# Properties predicted by machine learning for possibly hypothetical materials

1. C15H11NOS2 in P-1, (1-10) surface, from the bulk band edges: ML-HSE06 hybrid DFT ionization potential 5.52 eV